Estimates for ideal, clean interfaces

## δ-NbN(100)/Ca₄P₂O(001) junction
ML-r²SCAN+rVV10 results
remark: this method failed a lab check: work of separation
W_sep: 1.05 J/m2

## InTaO₄(110)/K₂S(110) junction
ML-r²SCAN+rVV10 results
W_sep: 1.29 J/m2

## Pd₃S(110)/Ta(100) junction
ML-r²SCAN+rVV10 results
W_sep: 4.96 J/m2

## Ca(001) on Y₂SiO₅(001) (X2 oxyorthosilicate type)
ML-r²SCAN+rVV10 results
remark: this method failed a lab check: a work of adhesion's change between two substrates
W_sep: 1.26 J/m2

## Pbcn FeAl3Si2(001) on F-43m TiNiSn(110)
ML-r²SCAN+rVV10 results
remark: this method failed a lab check: work of separation
W_sep: 2.9 J/m2

## HfB₂(101̄1)/CaBr₂(110) junction
ML-r²SCAN+rVV10 results
remark: this method failed a lab check: work of separation
W_sep: 0.45 J/m2

## Ta₂C(011̄1)/LaOCl(001) junction
ML-r²SCAN+rVV10 results
remark: this method failed a lab check: work of separation
W_sep: 0.6 J/m2

## PdCoO₂(0001)/PdF₄(100) junction
ML-r²SCAN+rVV10 results
remark: this method failed a lab check: work of separation
W_sep: 3.84 J/m2

## PdSb₂(110)/cubic La(111) junction
ML-r²SCAN+rVV10 results
W_sep: 2.7 J/m2

## trigonal GeO₂(101̄0)/MnF₂(100) junction
ML-r²SCAN+rVV10 results
W_sep: 1.4 J/m2

## V(111)/Cu(111) junction
ML-r²SCAN+rVV10 results
W_sep: 3.39 J/m2

## TaSi₂(0001)/PtSe₂(0001) junction
ML-r²SCAN+rVV10 results
W_sep: 1.1 J/m2